Within ML-r²SCAN+rVV10, amorphous Pt81Zr19 oxide (remark: a learned potential made the glass) is found to have a mass density ρm of 7.33 g/cc.
Within ML-r2SCAN meta-GGA, a (100)-oriented surface of Ti5CaSr2Ra2O15 in Amm2 is found to have a surface energy γ of 1.04 J/m2.
VSn2 on InGaAs2(110) was studied in ML-r2SCAN meta-GGA, where its energy per unit interface area equals 0.74 J/m2.
Within ML-r2SCAN meta-GGA, Cs2Pa2Si2Pb3Cl2O13 in P-1 is found to have an ε(0) of 14.8.
Within ML-r²SCAN+rVV10, a (01-11)-oriented surface of magnesium cadmium oxide MgCd2O3 in P-3m1 is found to have an ionization energy of 5.17 eV.
Within ML-r²SCAN+U, the magnesium rhodium oxide Mg3RhO6 in Ia-3 is found to have an E_f of -1.97 eV per atom.
Within ML-r²SCAN+rVV10, amorphous Zr90Ga10 oxynitride with 77% N (remark: a learned potential made the glass) is found to have a mass density ρm of 5.57 g/cc.
A (001)-oriented surface of AlInBa3SiS8 in P21/m was studied in ML-r2SCAN meta-GGA, where its surface energy γ equals 0.41 J/m2.
The (100) surface of Zr2Sc3Ta2Ti2C3 in P1 was studied in ML-r2SCAN meta-GGA, where its work function φ equals 3.49 eV.
Within ML-r²SCAN+rVV10, the cesium silver lead bromide Cs2Ag2PbBr6 in R3m is found to have a CBM effective mass of 0.46 m0.
Within ML-r2SCAN meta-GGA, Si(110) with a Zr5Pb3 overlayer is found to have an energy per unit interface area of -0.18 J/m2.
La2C3N6 in C2/m was studied in ML-r²SCAN+rVV10, where its bulk modulus B0 equals 89 GPa.
Within ML-r²SCAN+rVV10, AlGeS in R-3m (at T = 300 K) is found to have an isotopically pure κph of 22.6 W m-1 K-1.
Cu migration by the interstitial mechanism in Cu2CoSiS4 in I-42m (charge: 1, path: the easiest) was studied in ML-r²SCAN on a learned potential's paths, where its migration energy equals 0.19 eV.
Within ML-r2SCAN meta-GGA, a-Co–W–Si–B (48 at.% Co, 25 at.% W, 8 at.% Si and 19 at.% B) (remark: a learned potential made the glass) is found to have a mass density ρm of 11.83 g/cc.
Within ML-r2SCAN meta-GGA, Mo2ScSe7F in P2/c is found to have an ε(0) of 13.1.
V8CaSr2Ge2O26 in P-1 was studied in ML-r²SCAN+U, where its modulus of rigidity equals 36.5 GPa.
Rb3Gd(PO4)2 in P-3m1 was studied in ML-r2SCAN meta-GGA, where its modulus of rigidity equals 28.8 GPa.
I4/mmm Sr4As2O(001) covered by R-3m Cs2O(0001) was studied in ML-r²SCAN+rVV10 with HSE06 band edges, where its VBO (film relative to the substrate) equals 1.02 eV.
Within ML-r2SCAN meta-GGA, a (11-20)-oriented surface of GaHf3Ge2Sb2Se in P3m1 is found to have a surface energy γ of 0.99 J/m2.
Within ML-r2SCAN meta-GGA, the titanium tantalum vanadium oxide TiTaVO6 in Pc (remark: without LO-TO splitting) is found to have an ω_max(Γ) of 825 cm⁻¹.
As on Se's site in TlPt2Se3 in P-3m1 was studied in ML-r²SCAN with HSE06 band edges (remark: further charges may be stable), where its (+/0) charge transition level above the VBM equals 0.02 eV.
A (11-1)-oriented surface of Te3Se4 in C2/m was studied in ML-r²SCAN+rVV10, where its work function φ equals 4.95 eV.
Within ML-r²SCAN+rVV10, the NiAl(110)/matlockite-type BiOCl(001) interface (remark: this method failed a lab check) is found to have a work of separation of 0.31 J/m2.
Nb5CuNiGe2 in R-3m was studied in ML-r2SCAN meta-GGA, where its intraband plasma frequency equals 2.54 eV.
Within ML-r2SCAN meta-GGA, a (111)-oriented surface of intermetallic Fe3Rh13 in Amm2 is found to have a surface energy γ of 2.40 J/m2.
Within ML-HSEsol, Cd2CuGeO4 in I-42m is found to have a predicted bandgap of 0.00 eV.
the InGaAs (In content 87.5%)–InAsP (P content 37.5%) heterointerface, (001) orientation, at the in-plane lattice constant of Al0.125Ga0.875Sb was studied in ML-HSE06 + SOC (remark: this method failed a lab check), where its VBO (first layer relative to the second layer) equals 0.12 eV.
Within ML-r2SCAN meta-GGA, ZrNb6Si4Au3 in P-4 is found to have an intraband plasma frequency of 2.11 eV.
Within ML-HSE06 + SOC, the AlAsP (P content 81.25%)–In0.75Ga0.25As0.125P0.875 heterointerface, (001) orientation, at the in-plane lattice constant of GaAs (remark: this method failed a lab check) is found to have a VBO (first layer relative to the second layer) of -0.52 eV.
Within an ML model of a dielectric-dependent hybrid + SOC, the KTaO3–YLuO3 heterointerface, (001) orientation, at the in-plane lattice constant of SrTiO3 (remark: this method failed a lab check) is found to have a VBO (first layer relative to the second layer) of -0.60 eV.
Sr2CuSn6 in Amm2 was studied in ML-r2SCAN meta-GGA, where its modulus of rigidity equals 27.3 GPa.